Learned estimates of DFT results (not simulated directly):

When Ge on S's site in Mg4GeSe2S4 in C2221 is calculated with ML-r²SCAN with HSE06 band edges (remark: further charges may be stable), the transition level above valence band (+1/0) is 1.6 eV. When Nb on Hf's site in Hf7TiO16 in P1 is calculated with ML-HSE (remark: further charges may be stable), the transition level above valence band (+1/0) is 3.7 eV. When Pb6H8NNaO5 in P63 is calculated with ML-r²SCAN+rVV10, the formation energy is -0.8 eV/atom. When Ra and Sn on each other's sites in barium radium tin sulfide BaRaSn2S6 in P1 (charge: 0) is calculated with ML-r²SCAN, the energy to exchange two nearby atoms is 2.9 eV. We ran ML-r²SCAN+U and HSE06 on the nickel indium tin oxide NiIn2SnO6 in P21/c and found that its static dielectric constant is 17. We ran ML-r²SCAN on the (001) surface of magnesium palladium silver germanide Mg3Pd2Ag2Ge4 in Immm and found that its work function is 4.1 eV. We ran ML-r²SCAN on Sr2V2ZnSi4O14 in P-421m and found that its electronic permittivity by r2SCAN is 3.2. We ran ML-HSE on Rb2HgCd2Te4 in Ima2 and found that its electronic permittivity is 6.1. We ran ML-HSE on a Ca-on-S substitution (Ca_S) in NaDy3FeCu2Sn3S12 in R3 (remark: further charges may be stable; 4f levels left out) and found that its transition level above valence band (+1/0) is 1.1 eV. We ran ML-r²SCAN on the (101) surface of Sb2SnTe4 in Pnma and found that its surface energy is 0.2 J/m2. We ran ML-HSE on LaY(AsO4)2 in I-4 and found that its estimated band gap is 6.0 eV. We ran ML-r²SCAN+rVV10 on the LaScO3 (001)/Al (111) interface (remark: this method failed a lab check) and found that its work of separation is 1.3 J/m².